# Approximate values from a learned model for known or invented materials (not simulated directly)

* La3Mo on amorphous Al2O3: ML-r²SCAN (remark: a learned potential made the glass) unrelaxed work of separation 2.89 J/m2
* Ra2YTa4NO16 (F222): ML-r²SCAN electron band mass 3.3 m₀
* InMg2AgS4 (Pmn21): an ML model of an optimally tuned hybrid with spin-orbit coupling predicted band gap 3.65 eV
* Mn16H4N2S2F6 (P-1): ML-r2SCAN+rVV10 shear modulus 29.0 GPa
* U3MnCo10B4 (I4/mmm): ML-r²SCAN (remark: without LO-TO splitting) top zone-centre optical mode 588 1/cm
* HfCaTeO6 (Pna21), (102) surface: ML-r²SCAN E_surf 1.40 J/m2
* In0.1875Ga0.8125Sb/Al0.625Ga0.375As0.0625Sb0.9375 on GaSb(001): ML-HSE06+SOC (remark: this method failed a lab check) conduction band step from In0.1875Ga0.8125Sb to Al0.625Ga0.375As0.0625Sb0.9375 0.54 eV
* amorphous Sb40Te41Si19: ML-r2SCAN+rVV10 (remark: a learned potential made the glass) E-modulus 23.3 GPa
* Pd2Rb (P4/nmm): ML-r2SCAN+rVV10 heat of formation 0.08 eV atom⁻¹
* amorphous Sc oxynitride with 49% N: ML-r²SCAN (remark: a learned potential made the glass) static dielectric constant 23.6
* Zn2Mg2Te3Se (P-4m2), neutral vacant Te site, Te-rich limit: ML-r²SCAN E_f 3.65 eV
* TaN-terminated Ta2N(−12−11) covered by CuPd(110): ML-r2SCAN+rVV10 (remark: this method failed a lab check) work of separation 3.91 J/m2
* Ag2Na3F6 (P-1): ML-r²SCAN shear modulus 15.6 GPa
* NbCs3Se4 (Pnma), substitutional Ru on the Nb site: ML-r2SCAN+rVV10 with HSE06 band edges (remark: further charges may be stable) donor level (+1/0) above Ev 0.78 eV
* InCa4Sb (P4/mmm), (212) surface: ML-r²SCAN work function Φ 2.85 eV
* RbBeAs (C2/m), Rb and As on each other's sites, charge: 0: ML-r²SCAN swap energy ΔE_swap for two nearby atoms 4.96 eV
* TiZrCa2Ge2O10 (P-1), at T = 300 K: ML-r²SCAN kL (no isotope scattering) 3.17 W/(m·K)
* Sn2FeCuSr2O6 (Pnc2): ML-r2SCAN+U+rVV10 electron band mass 0.94 m₀
* 1L GaS/TiN(110): ML-r2SCAN+rVV10 with HSE06 band edges (remark: this method failed a lab check) n-type Schottky barrier height 0.87 eV
* ScPdZnF7 (P21/c): ML-r2SCAN+U (remark: without LO-TO splitting) top zone-centre optical mode 574 1/cm
* BiSc2Gd2SbO9 (P-1): ML-r2SCAN+rVV10 predicted band gap 2.69 eV
* In0.9375Ga0.0625As0.9375Sb0.0625/Al0.4375Ga0.5625Sb heterojunction, pseudomorphic on GaSb(001): ML-HSE06+SOC (remark: this method failed a lab check) conduction band step from In0.9375Ga0.0625As0.9375Sb0.0625 to Al0.4375Ga0.5625Sb 1.29 eV
* Ag2CaLa3 (Pmc21): ML-r²SCAN heat of formation -0.18 eV atom⁻¹
* Si2N2O(110) (Cmc21) on top of InP(110) (F-43m): ML-r2SCAN+rVV10 (remark: this method failed a lab check) work of separation 0.97 J/m2